Estimated by a model fitted to DFT

With ML-r2SCAN+rVV10, we obtain for P63/mmc Na3P(10-10) on P63/mmc Na3As(0001) an interfacial work of separation of 0.71 J/m^2.
With ML-r2SCAN+rVV10, we obtain for tetragonal magnesium fluoride (110)/orthorhombic platinum dioxide (010) an interfacial work of separation of 0.51 J/m^2.
With ML-r2SCAN+rVV10, we obtain for rhombohedral iridium trifluoride (01-12)/trigonal silica(10-10) an interfacial work of separation of 3.5 J/m^2.
With ML-r2SCAN+rVV10, we obtain for tetragonal Cu<sub>2</sub>HgSiTe<sub>4</sub>(001)/cation-ordered rock-salt lithium orthoniobate (100) an interfacial work of separation of 0.49 J/m^2.
With ML-r2SCAN+rVV10, we obtain for P4/nmm PrOCl(001) on Pm-3m SrTiO3(110) an interfacial work of separation of 0.72 J/m^2.
With ML-r2SCAN+rVV10, we obtain for trigonal Co<sub>2</sub>AlSi<sub>2</sub>(0001)/tetragonal tantalum arsenide (103) an interfacial work of separation of 1.94 J/m^2.
With ML-r2SCAN+rVV10, we obtain for CsCl-type LiTl(110)/hexagonal zirconium(10-11) an interfacial work of separation of 2.08 J/m^2.
With ML-r2SCAN+rVV10, we obtain for δ-Ni<sub>2</sub>Si(100)/cubic hafnium nitride (100) an interfacial work of separation of 3.55 J/m^2.
With ML-r2SCAN+rVV10, we obtain for Cmcm VB(010) on P-3m1 SrZn2P2(0001) (remark: this method failed a lab check: work of separation) an interfacial work of separation of 2.69 J/m^2.
Calculations on cubic SrHg(110)/β-Mn-type Mo<sub>3</sub>Al<sub>2</sub>C(110) with ML-r2SCAN+rVV10 yield an interfacial work of separation of 2.14 J/m^2.
Calculations on cubic zinc gallate (100)/rocksaline MgMoN<sub>2</sub>(10-12) with ML-r2SCAN+rVV10 yield an interfacial work of separation of 2.23 J/m^2.
Calculations on bcc tantalum(110)/orthorhombic titanium monosilicide (001) with ML-r2SCAN+rVV10 yield an interfacial work of separation of 3.96 J/m^2.